A fitted model's guesses for materials that may not exist.

Formula & Symmetry & Method & Remark & Result \\
\hline
Ba3Sc2IrO9 & P-3m1 & ML-HSE & - & ε$_{inf}$ 5.43 \\
InGaAlO$_x$ glass (In:Ga:Al = 64:28:8) & - & ML-r2SCAN with HSE06's shift & a learned potential made the glass; this method failed a lab check & predicted Tauc gap energy E$_T$ 2.39 eV \\